Approximate values: calculated results with some random noise added.

Method: approximate DFT-r2SCAN; property: upper bound to the energy barrier for migration in three dimensions; structure: K migration by the interstitial mechanism in GeO2 (P3121, α-quartz, charge +1); value: about 1.45 eV.
Density functional theory with approximate DFT-r2SCAN puts the upper bound to the energy barrier for migration in three dimensions for diffusion of Al-site Zr via Al vacancies in θ-Al2O3 (q = -2) at about 3.84 eV.
We consider diffusion of Ni-site Ga via Ni vacancies in orthorhombic NiSi, for which the approximate DFT-r2SCAN upper bound to the energy barrier for migration in three dimensions is 1.99 eV.
Approximate DFT-r2SCAN upper-bound migration barrier for 2D percolation within the (1 0 0) plane for interstitial Fe (Fe_i) diffusion in orthorhombic N2OSi2 (q = 0, unpaired electrons: 2): 2.63 eV.
Turning to interstitial B (B_i) diffusion in bulk 2H-S2W (q = -1), the approximate DFT-r2SCAN upper bound to the energy barrier for migration in three dimensions amounts to 1.94 eV.
The approximate DFT-r2SCAN upper bound to the energy barrier for migration in three dimensions for interstitial Au (Au_i) diffusion in θ-Al2O3 (q = -1) (remark: In r2SCAN a form with the displaced host atom further from the guest, or the host further rearranged, lies up to 0.5 eV below the lowest compact form) is 3.50 eV.
The approximate DFT-r2SCAN value of the upper bound to the energy barrier for migration in three dimensions for Ta migration by the interstitial mechanism in WSe2 (P63/mmc, bulk 2H, charge 0, unpaired electrons: 5) (remark: If the spin changes on the way, to 1 unpaired electrons, the barrier in r2SCAN could be as low as 1.43 eV; If the spin changes on the way, to 3 unpaired electrons, the barrier in r2SCAN in the smaller cell could be as low as 1.36 eV) is 3.42 eV.
For Ca migration by the interstitial mechanism in YF3 (Pnma, orthorhombic, charge +2), the approximate DFT-r2SCAN upper bound to the energy barrier for migration in three dimensions is 1.37 eV.
